Surrogate-model predictions

Formula, Space group, System, Functional, "Binding energy of the complex (Fermi level at the conduction band minimum, energy cost of separating the pair) [eV]"
HfO2 (hafnium dioxide), "Pca21, orthorhombic", (Ca_Hf–H_i) defect complex, surrogate HSE, 0.15